Surrogate-model predictions

At the ML-estimated r2SCAN+rVV10 level, Y₃Ge₅ (010) [Fdd2] on top of Ge₂Sb₂Te₅ (0001) [P3̄m1] (remark: this method failed a lab check: work of separation) shows an interfacial work of separation of 0.67 J/m².
At the ML-estimated r2SCAN+rVV10 level, Pm-3m NbRh3(100) on Fm-3m GdSb(100) shows an interfacial work of separation of 3.21 J/m².
According to ML-estimated r2SCAN+rVV10, Fm-3m Ir(100) on Pnma CaH2(011) (remark: this method failed a lab check: work of separation) has an interfacial work of separation of 2.94 J/m².
At the ML-estimated r2SCAN+rVV10 level, YB₂ (101̄1) [P6/mmm] on top of Nd₂O₃ (0001) [P3̄m1] (remark: this method failed a lab check: work of separation) shows an interfacial work of separation of 1.53 J/m².
According to ML-estimated r2SCAN+rVV10, P21/m Pt6Si5(001) on Fm-3m Ca(111) has an interfacial work of separation of 2.9 J/m².
According to ML-estimated r2SCAN+rVV10, I4/mcm Mo5Si3(100) on P-6m2 ZrTe(10-11) has an interfacial work of separation of 3.09 J/m².
At the ML-estimated r2SCAN+rVV10 level, P63/mmc Ta2GaC(0001) on Pm-3m NbRh3(100) shows an interfacial work of separation of 6.11 J/m².
At the ML-estimated r2SCAN+rVV10 level, Li(110) on MgTiO3(10−14) (ilmenite structure) (remark: this method failed a lab check: a work of adhesion's change between two substrates) shows an interfacial work of separation of 1.29 J/m².